Estimates, from a fitted model

For each compound: ML-estimated Young's modulus [GPa]; ML-estimated Debye temperature [kelvin]; ML-estimated thermal conductivity λ [W/mK]; ML-estimated incompressibility [GPa]
Co2 Si4 V1 is 244, 570, 15.1, 177
Cr$_{0.38}$Co$_{0.62}$Pt$_{3}$ (Pm-3m, no. 221) is 249, 284, 24.7, 251
FeHg (Fm-3m) is 93, 206, 18.9, 93
Mg2 N2 O1 (Cmc2$_{1}$, no. 36) is 155, 642, 8.5, 93
Fe2 Hf2 N4 Se1 is 185, 373, 7.1, 149
Ag1 Sn2 is 44.4, 161, 25.1, 61
BiO (bismuth(II) oxide) is 76, 191, 17.1, 72
Zr$_{0.95}$H$_{0.05}$N$_{0.98}$ is 394, 573, 69, 233
C5 Eu1 Hf1 Nb1 Ti1 Y1 is 273, 477, 8.2, 174
Ti$_{0.25}$W$_{0.75}$C is 537, 627, 38.9, 369
Co4 Fe3 S3 is 155, 386, 3.65, 135
Ti$_{0.91}$Hf$_{0.09}$N is 454, 768, 45.6, 298
VCo is 187, 415, 37.2, 199
Sn2 Yb1 is 76, 205, 19.4, 53
Fe3 O13 P1 Y4 is 164, 496, 3.56, 164
As1 Ir1 Ti1 is 186, 320, 10.7, 179
N4 O1 Ta4 Ti1 is 395, 444, 15.5, 287
Ge1 I1 Y6 is 73, 236, 1.08, 48.5
Ir$_{0.94}$Au$_{0.06}$ is 441, 369, 90, 335
MoC (molybdenum monocarbide) is 546, 756, 130, 351
Br6 H8 N2 S1 is 13.3, 175, 0.84, 11.5
Ca1 Ga2 Mg2 N4 (Cm, no. 8) is 194, 565, 4.52, 128
Pd0.96Pt0.04 is 135, 273, 65, 198
Ge1 Ti1 is 196, 473, 7.8, 135